Estimates, from a fitted model

# ML-estimated electron work function [eV]; ML-estimated temperature of fusion [kelvin]
GeNa$_4$Se$_4$ 4.34, 940
Tm0.85Ho0.15 3.10, 1700
I$_6$K$_2$Sn 5.21, 670
NdSb$_6$ 4.31, 950
Pt$_3$W 5.32, 2100
H$_{12}$N$_6$Na$_4$Zn 4.13, 530
BaNi 2.29, 1000
Ni$_{0.3}$Rh$_{0.7}$C$_{0.96}$ 5.03, 1400